Estimates, from a fitted model

# ML-estimated thermal conductivity [W/(cm K)]
SnS0.86Se1.14: 0.0406
Zn0.2Ca0.8CO3: 0.0195
Bi3Al5O12: 0.054
LiGaFeCuO4: 0.0487
NaK2I3 (R-3, rhombohedral): 0.0107
Pr4GaAs (F-43m, cubic): 0.0091
Ba4GaAgAs4: 0.0087
Li8N2O: 0.0424
ZnTe0.07Se0.93: 0.074
HfAgSn: 0.130
Rb3La3P4S16: 0.0096
Ca2Zn2SnSb3P: 0.0146
Mn3Ga0.65Ge0.35 (I4/mmm, tetragonal): 0.068
Ta0.78Ti0.22CoSb: 0.0493
Ba5Zn5O14: 0.0162
BiFeSe3: 0.0145
NaGaSe2: 0.0162
Co2.3Al0.7O4: 0.094
Ag2SiTe3: 0.00408
Sc4ZnTe7: 0.0135
Al2TlSb: 0.177
Li2YF5: 0.0314
SrSi2TeO8: 0.0289
H3VO4: 0.0263
Mg8Sn3Si: 0.0384
CuZnBi: 0.337
MnAsPt: 0.076
NbV3As2O15: 0.0319
CdBi2Se4: 0.0078
Cs2ZnSe2: 0.0072
Be(GaTe2)2: 0.0456
Y3Bi5SeO11: 0.0120